Estimated by a model fitted to DFT

At the estimated r2SCAN+rVV10 level, Zr5Te6(10-10) deposited on LaPb3(111) shows an ideal work of separation of 0.97 J m⁻². According to estimated r2SCAN+rVV10, V2AlC(0001) deposited on TiSi2(111) (Fddd) has an ideal work of separation of 4.03 J m⁻². At the estimated r2SCAN+rVV10 level, P21/m MoTe2(001) on P63/mmc V2GaC(0001) shows an ideal work of separation of 2.14 J m⁻². At the estimated r2SCAN+rVV10 level, a Ni(001)/Al-terminated AlB2(0001) stack (remark: this method has passed no lab check, and failed one on pairs that react) shows an ideal work of separation of 5.22 J m⁻². At the estimated r2SCAN+rVV10 level, Pnma Cr3C(001) on R-3m Pt2Te3(0001) shows an ideal work of separation of 2.32 J m⁻². According to estimated r2SCAN+rVV10, NbIr(100) deposited on NiSi2(111) has an ideal work of separation of 3.98 J m⁻². At the estimated r2SCAN+rVV10 level, R-3m AgScO2(0001) on Fm-3m Rb2Se(111) shows an ideal work of separation of 1.48 J m⁻². At the estimated r2SCAN+rVV10 level, NiMnSb(110) deposited on TiC(100) shows an ideal work of separation of 2.11 J m⁻². According to estimated r2SCAN+rVV10, Mg(10-10) deposited on Pt(100) has an ideal work of separation of 4.61 J m⁻². According to estimated r2SCAN+rVV10, Pnma Ru2Si(100) on F-43m AlAs(110) (remark: this method failed a lab check: work of separation) has an ideal work of separation of 2.88 J m⁻². At the estimated r2SCAN+rVV10 level, V3Si(100) deposited on NaI(100) (remark: this method failed a lab check: work of separation) shows an ideal work of separation of 0.95 J m⁻². According to estimated r2SCAN+rVV10, a Ce(001)/β-silicon nitride-structured Si3N4(10−10) stack (remark: this method failed its lab check) has an ideal work of separation of 2.56 J m⁻². At the estimated r2SCAN+rVV10 level, PrMg2(110) deposited on cubic BN(110) (remark: this method failed a lab check: work of separation) shows an ideal work of separation of 1.63 J m⁻². According to estimated r2SCAN+rVV10, Nb2B3(010) deposited on NiF2(110) (remark: this method failed a lab check: work of separation) has an ideal work of separation of 1.33 J m⁻². According to estimated r2SCAN+rVV10, Ni2Ge(101) deposited on AuSn(10-10) has an ideal work of separation of 1.94 J m⁻². According to estimated r2SCAN+rVV10, Zr5Ge3(0001) deposited on NaYS2(0001) (remark: this method failed a lab check: work of separation) has an ideal work of separation of 1.26 J m⁻². According to estimated r2SCAN+rVV10, Fe3Al(100) deposited on TiW(100) [bcc (100)] has an ideal work of separation of 4.59 J m⁻². According to estimated r2SCAN+rVV10, I4/mcm W5Si3(101) on Pm-3m PrCd(111) has an ideal work of separation of 3.08 J m⁻². According to estimated r2SCAN+rVV10, P4/nmm ZrS(001) on P-421c Pd4Se(001) has an ideal work of separation of 2.5 J m⁻². At the estimated r2SCAN+rVV10 level, Nb3B2(100) deposited on SrTiO3(100) (remark: this method failed a lab check: work of separation) shows an ideal work of separation of 2.32 J m⁻². At the estimated r2SCAN+rVV10 level, Fe2B(101) deposited on Ba3Nb2O8(01-12) (remark: this method failed a lab check: work of separation) shows an ideal work of separation of 0.72 J m⁻². At the estimated r2SCAN+rVV10 level, Ti3AlN(100) deposited on Ra(100) shows an ideal work of separation of 0.91 J m⁻². At the estimated r2SCAN+rVV10 level, LaRh2(110) deposited on YbSi2(10-11) shows an ideal work of separation of 3.09 J m⁻². At the estimated r2SCAN+rVV10 level, HfMo2(100) deposited on KMgF3(100) (remark: this method failed a lab check: work of separation) shows an ideal work of separation of 1.09 J m⁻². At the estimated r2SCAN+rVV10 level, Ti4O5(001) deposited on Mo2N(001) shows an ideal work of separation of 3.53 J m⁻². At the estimated r2SCAN+rVV10 level, V2AlC(0001) deposited on Hf5Te4(110) shows an ideal work of separation of 2.66 J m⁻². At the estimated r2SCAN+rVV10 level, ScPd3(111) deposited on Dy(0001) shows an ideal work of separation of 3.27 J m⁻². According to estimated r2SCAN+rVV10, an Y(0001)/PtSi(011) stack (remark: this method has passed no lab check, and failed one on pairs that react) has an ideal work of separation of 3.49 J m⁻². According to estimated r2SCAN+rVV10, a CuZn(110)/corundum-structured Ga2O3(0001) stack (remark: this method failed a lab check: a work of adhesion's change between two substrates) has an ideal work of separation of 1.42 J m⁻². According to estimated r2SCAN+rVV10, an In(101)/Ni2Si(100) stack (remark: this method has passed no lab check, and failed one on pairs that react) has an ideal work of separation of 2.13 J m⁻². At the estimated r2SCAN+rVV10 level, LiGa(100) deposited on Ca2AsI(10-14) (remark: this method failed a lab check: work of separation) shows an ideal work of separation of 0.84 J m⁻². At the estimated r2SCAN+rVV10 level, Pmmn RuB2(001) on R-3m Sb2Te3(0001) (remark: this method failed a lab check: work of separation) shows an ideal work of separation of 1.37 J m⁻².